Estimates for ideal, clean interfaces

According to ML-predicted r2SCAN+rVV10, a PtAl(100)/Ag2BaGeS4(001) junction (remark: this method failed a lab check: work of separation) has a work of separation of 1.13 J/m².

At the ML-predicted r2SCAN+rVV10 level, I4/mmm Gd2BiO2(101) on P63/mmc Ti(10-10) shows a work of separation of 2.78 J/m².

At the ML-predicted r2SCAN+rVV10 level, a MoP(0001)/PbTe(100) junction (remark: this method failed a lab check: work of separation) shows a work of separation of 2.7 J/m².

At the ML-predicted r2SCAN+rVV10 level, a Nb4N5(100)/NbGe2(10-11) junction shows a work of separation of 2 J/m².

At the ML-predicted r2SCAN+rVV10 level, a TiN(100)/ThP(100) junction shows a work of separation of 1.17 J/m².

At the ML-predicted r2SCAN+rVV10 level, a MgAu(110)/FeNi3(110) junction shows a work of separation of 2.82 J/m².

At the ML-predicted r2SCAN+rVV10 level, Fm-3m SnTe(110) on Pm-3m Sr3BiN(110) shows a work of separation of 0.71 J/m².

According to ML-predicted r2SCAN+rVV10, P4/nmm ZrSiS(001) on Fm-3m YH2(111) has a work of separation of 1.24 J/m².

At the ML-predicted r2SCAN+rVV10 level, Ta(110)/N-terminated tungsten carbide-structured TaN(0001) (remark: this method has passed no lab check, and failed one on pairs that react) shows a work of separation of 6.57 J/m².

According to ML-predicted r2SCAN+rVV10, a PaAs2(001)/CaHCl(001) junction (remark: this method failed a lab check: work of separation) has a work of separation of 0.67 J/m².

According to ML-predicted r2SCAN+rVV10, a HoS(100)/Ag2BaS2(0001) junction (remark: this method failed a lab check: work of separation) has a work of separation of 1.16 J/m².

At the ML-predicted r2SCAN+rVV10 level, a Ni3Se2(10-11)/ZnTe(110) junction (remark: this method failed a lab check: work of separation) shows a work of separation of 0.61 J/m².

At the ML-predicted r2SCAN+rVV10 level, a LiTl(110)/CuBS2(103) junction (remark: this method failed a lab check: work of separation) shows a work of separation of 0.96 J/m².

At the ML-predicted r2SCAN+rVV10 level, a cubic GeTe(100)/GaSb(110) junction shows a work of separation of 0.6 J/m².

At the ML-predicted r2SCAN+rVV10 level, Ca(111)/HfN(001) (remark: this method has passed no lab check, and failed one on pairs that react) shows a work of separation of 1.45 J/m².

At the ML-predicted r2SCAN+rVV10 level, a LaMg(110)/NiSi2(110) junction shows a work of separation of 3.05 J/m².